Rough figures, taken from calculations and perturbed at random

At the approximate HSE06 level, the C_O-Li_i pair in monoclinic HfO2 (remark: C_O–Li_i(+5) may not be converged) shows a binding energy (positive if they attract) (C_O(+4) + Li_i(+1) → C_O–Li_i(+5)) of -0.52 eV.